Machine-learning estimates, not calculations

| crystal | space group | system | functional | remark | result |
|---|---|---|---|---|---|
| cubic BN | - | Cl(N)-C(B) complex | surrogate hybrid DFT (HSE06) | - | binding energy (positive if they attract) (between neutral defects) 3.06 eV |
| GaP | - | interstitial Ru (Ru(i)) diffusion, 2+ charge state | ML-estimated DFT (r2SCAN) | - | migration barrier 1.28 eV |
| ordered Hf0.5Zr0.5O2 | Pc | interstitial Mn (Mn(i)) diffusion, ordered ferroelectric, 1+ charge state | ML-predicted DFT (r2SCAN) | - | migration barrier 1.67 eV |
| InGaZnO4 | P2/m | O(i)-Ba(Ga) complex, long-range-ordered alloy | estimated hybrid DFT (HSE06) | shallow levels aren't counted | transition level above valence band (0/-1) 1.46 eV |
| cubic Y2O3 | Ia-3 | Na on Y's site next to Na on Y's site | estimated hybrid DFT (HSE06) | - | binding energy (positive if they attract) (between neutral defects) 1.14 eV |
| ZnO | - | diffusion of O-site Se via O vacancies, 2+ charge state | ML-predicted DFT (r2SCAN) | - | migration barrier 1.81 eV |
| 2H-WS2 | P63/mmc | Sc on W's site next to Si on W's site | ML-hybrid DFT (HSE06) | - | binding energy (positive if they attract) (Fermi level at mid-gap) -0.09 eV |
| Ge | - | Cl(i)-V(Ge) complex | ML-hybrid DFT (HSE06) | shallow levels aren't counted | transition level below conduction band (-1/-2) 0.19 eV |
| 2H-WSe2 | P6_3/mmc | F(Se)-Ca(W) complex | estimated hybrid DFT (HSE06) | - | binding energy (positive if they attract) (Ca_W(-2) + F_Se(0) → Ca_W–F_Se(-2)) 2.19 eV |
| AlAs | - | interstitial Ge (Ge(i)) diffusion, 2- charge state | ML-predicted hybrid DFT (HSE06) | - | migration barrier 1.22 eV |
| GaN | - | Mn(i)-Ge(Ga) complex | estimated hybrid DFT (HSE06) | shallow levels aren't counted | transition level below conduction band (+2/+1) 1.4 eV |
| α-quartz SiO2 | - | F(i)-Ba(Si) complex | estimated hybrid DFT (HSE06) | - | binding energy (positive if they attract) (Fermi level at mid-gap) 0 eV |